A fitted model's guesses

| formula | symmetry | theory | shear sound velocity [km/s] |
|---|---|---|---|
| Ge2 In2 O8 Zn1 | P$\bar{3}$ | ML-r²SCAN | 2.54 |
| In1 Pd2 Y1 | Pnma | ML-r²SCAN | 1.85 |
| Ca2 Cu4 Sb3 Te1 | P$\bar{4}$m2 | ML-r²SCAN | 1.76 |
| PbYCuS3 | Pnma | ML-r2SCAN+rVV10 | 2.28 |
| Ca2Rh3PdY4 | P-4m2 | ML-r²SCAN | 1.88 |
| Hf2 S3 | Cc | ML-r²SCAN | 2.70 |
| Ga1 Sc1 Sr6 | I4/mmm | ML-r²SCAN | 1.86 |
| Cu1 Ni1 Si2 Zr1 | P$\bar{6}$m2 | ML-r²SCAN | 3.66 |
| manganese diphosphide (MnP$_{2}$) | Pnnm | ML-r²SCAN | 4.93 |
| Al2 Cl2 S1 Se1 | P1 | ML-r2SCAN+rVV10 | 2.07 |
| BaPdRhP2 | I-4m2 | ML-r²SCAN | 2.06 |
| Be1 La1 Si4 | C2 | ML-r²SCAN | 3.70 |
| Li3 Pt5 | P$\bar{6}$m2 | ML-r²SCAN | 2.12 |
| Cd1 Co1 Ga3 S6 | P3$_{2}$ | ML-r2SCAN+rVV10 | 2.51 |
| Sm2SnO2S3 | Pnma | ML-r²SCAN | 2.67 |
| Ce1 Lu1 O4 | P$\bar{1}$ | ML-r²SCAN | 2.92 |
| Ca8Mn2CoSe10 | P21/m | ML-r²SCAN | 2.80 |
| Hf6 In1 La1 | P4/mmm | ML-r²SCAN | 2.03 |
| Ag3 La1 Ni3 Sc4 Zn1 | Cm | ML-r²SCAN | 1.91 |
| Ba1 Ho2 S4 | Cmcm | ML-r2SCAN+rVV10 | 2.53 |
| Ir1 Mg2 Zn8 | P4/mmm | ML-r²SCAN | 2.06 |
| Ag1 Pd1 Sr6 | Ama2 | ML-r²SCAN | 1.57 |
| As3 F1 | P$\bar{3}$ | ML-r2SCAN+rVV10 | 1.68 |
| AgSb2Te3 | Immm | ML-r2SCAN+rVV10 | 1.63 |